formula & space group & case & theory & result \\
\hline
As1 Bi1 Te3 & C2/m, monoclinic & - & ML-r2SCAN+rVV10 & bulk over shear modulus 1.78 \\
Hf1 La1 Mg1 Mn1 O6 & P1, triclinic & - & ML-r2SCAN+U and HSE06 & strongest infrared line 362 cm-1 \\
Br12 Cu1 In3 K1 U1 & P2/m, monoclinic & - & ML-r2SCAN+rVV10 & estimated least direct gap 0.34 eV \\
Cu1 O2 Y1 & P$\bar{6}$m2, hexagonal & - & ML-r2SCAN+U shifted to the HSE06 gap & refractive index at long wavelengths 2.04 \\
As6 O12 Se1 Zn4 & Fmm2, orthorhombic & - & ML-r2SCAN + SOC & conduction spin splitting 0.3 meV \\
Ca3 In3 Rh2 & C2/m, monoclinic & - & ML-DFT-r2SCAN & unscreened plasma energy of free electrons 3.80 eV \\
Sr4Ca4Zr & P63/mcm & - & ML-DFT-r2SCAN & net magnetic moment 0.002 μB per atom \\
NiPt2Ga3 & Cmmm & - & ML-DFT-r2SCAN & net magnetic moment 0.000 μB per atom \\
Mg2SnZrAs4 & I-4 & at 300 K & ML-r2SCAN+rVV10 & median lifetime (heat carriers) 48 ps \\
Ca2Pd6In & P-3m1 & - & ML-DFT-r2SCAN & reflectance (633 nm) 57.4 % \\
Au1 Ge2 Sc8 & C2/m, monoclinic & - & ML-DFT-r2SCAN & reflectance (650 nm) 50.9 % \\
As3 Si3 Tl1 & P6$_3$/m, hexagonal & - & ML-r2SCAN+rVV10 & highest phonon frequency 453 cm-1 \\